A fitted model's guesses for known or invented materials

MgZnO (Mg fraction 0.25)/In0.125Al0.1875Ga0.6875N heterojunction on a (10−10) Cd0.1875Zn0.8125O substrate / ML-HSE06 with spin–orbit coupling / estimated band gap E_g of the first layer 2.99 eV
U3WO8F8 (P4mm, no. 99) / ML-r2SCAN+rVV10 shifted to the HSE06 gap / ordinary refractive index at 589 nm 1.79
YO2F2 (C2/m, no. 12) / ML-HSE06 / refractive index n 1.527
Bi3Te3Br2Cl (P1, no. 1) / ML-r2SCAN+rVV10 shifted to the HSE06 gap / estimated absorption edge offset above E_g 0.272 eV
Y2Pd4RuGe3 (P-4m2) / ML-r2SCAN / figure of merit ρλ along the optimal transport axis 12.4 ×10⁻¹⁶ Ω m²
Al4InGa2BiS12 (I4/mmm, no. 139) / ML-r2SCAN / energy difference between the first and second conduction bands 0.07 eV
Mn3In2CoIrPt (Pmn21) / ML-r2SCAN / ε″ (interband, 0.75 eV) 36.7
YPtCuZn (I-4m2, no. 119) / ML-r2SCAN / transverse elastic wave velocity v_t 1.53 km/s
La2ScZn3Si4 (P-4m2, no. 115) / ML-r2SCAN / ε″ (interband, 2 eV) 21.8
Lu2RuGa8 (P4/mmm) / ML-r2SCAN / elastic constant C11 175 GPa
La4CuNb12 (Im-3m, no. 229) / ML-r2SCAN / figure of merit ρ_0λ 11.4 ×10⁻¹⁶ Ω m²
HfCuLi4 (C2/m, no. 12) / ML-r2SCAN / elastic constant C44 27.9 GPa
YZn2S6 (P4/mmm, no. 123) / ML-r2SCAN / colour parameter L* 47.5
Rb2HgO2 (I4/mmm) / ML-r2SCAN+rVV10 / net magnetization 0.000 μB/atom
Cs4NiPdSbP3 (Imm2, no. 44), (101) facet / ML-r2SCAN / estimated forbidden gap width at the crystal surface 0.57 eV
CsYMgTe3 (Cmcm) / ML-r2SCAN and r2SCAN+rVV10 / electronic polarizability 32.0 Å³ per formula unit
NbVO5 (P21/m, no. 11) / ML-HSE06+D3 / theoretical density 4.02 g/cm³
LiCuHfTe3 (P21/m, no. 11) / ML-r2SCAN+rVV10 / net magnetization 0.000 μB/atom
V2MoO8 (Cm, no. 8) / ML-r2SCAN+rVV10 / m_dh* 4.9 m₀
AgPS2 (C2/c, no. 15) / ML-r2SCAN with spin–orbit coupling / linear spin-splitting coefficient of the conduction band 0.0000 eV Å
LaV3O9 (P21/m), F on O's site, in the growth that favours it most / ML-r2SCAN with HSE06 band edges (remark: further charges may be stable) / formation energy E_f of the defect with charge +1 for a Fermi level at the top of the valence band -2.05 eV
LiRuO5 (P2/m) / ML-r2SCAN+rVV10 / μ_0M 0.002 T
CaIr2P (I41/amd, no. 141) / ML-r2SCAN (remark: probably metallic, and in good metals electrons carry most of the heat) / minimum lattice contribution to the thermal conductivity 0.820 W/(m·K)
LiCaSb (P4/nmm, no. 129), at T = 300 K / ML-r2SCAN / median group velocity of heat-carrying phonons 2.30 km/s